Output of a DFT surrogate for real and hypothetical materials:

## CdHgTe2 (P3m1), Te self-interstitial (Te_{i}), at the chemical potential limit most favorable to the defect
ML-r2SCAN+rVV10 with HSE06 band edges results
remark: further charges may be stable
energy of defect formation with the Fermi level at the gap centre: 1.4 eV

## Ga3ScN4 (Pm), N on Sc's site
ML-hybrid DFT (HSE06) results
remark: further charges may be stable
(+1/0) donor level above the valence band: 1.8 eV

## MgCa2Na4Si2N6 (C2/m), temperature: 300
ML-DFT (r2SCAN) results
average LTC at 300 K excluding isotope scattering, from r2SCAN Boltzmann transport calculations: 6 W/mK

## Co8Fe16SbAs3Se3N (P-3)
ML-DFT (r2SCAN) results
ωp: 2.2 eV

## AlGaSb (62.5% Al)/ZnHgTe (93.75% Zn) heterojunction, strained to InP (001)
ML-HSE06 + SOC results
remark: this method failed a lab check
band offset CBM(Zn0.9375Hg0.0625Te) − CBM(Al0.625Ga0.375Sb): 0.3 eV

## Ba2TeO5 (Pnma)
ML-hybrid DFT (HSE06) results
ion-clamped dielectric constant: 3.6

## Rh6PtCa2 (P-3m1)
ML-DFT (r2SCAN) results
G-modulus: 61 GPa

## Ag3Sn on diamond(111)
ML-DFT (r2SCAN) results
interface energy per unit area: 3.9 J/m2

## Ag2SiSe3 (Cc)
ML-hybrid DFT (HSE06) results
estimated band gap Eg: 1.7 eV

## Co5GeBe2 (I4/mcm)
ML-DFT (r2SCAN) results
formation enthalpy: -0.1 eV atom⁻¹

## Si0.51B0.35Mg0.14O1.685 glass
ML-r2SCAN with HSE06's shift results
remark: a learned potential made the glass; this method failed a lab check
estimated optical band gap (Tauc): 7.3 eV

## LiF(100) [Fm-3m] on top of CuBS2(110) [I-42d]
ML-r2SCAN+rVV10 with HSE06 band edges results
band offset VBM(LiF) − VBM(CuBS2): -3.6 eV

## Ge24In11Sb19Te46 glass
ML-r2SCAN+rVV10 results
remark: a learned potential made the glass
Young's modulus E: 28 GPa

## Ru2MgAu (Fm-3m), (111) surface
ML-BEEF-vdW, on RPBE's structures results
energy of adsorption Ead of hydrogen at the BEEF-vdW level: -0.6 eV

## In2AlRb3K6P6 (P2_1/c), (011) surface, from the bulk band edges
ML-hybrid DFT (HSE06) results
ionization potential: 2.7 eV

## ScLa3Na4S8 (R-3m)
ML-hybrid DFT (HSE06) results
estimated band gap Eg: 3.2 eV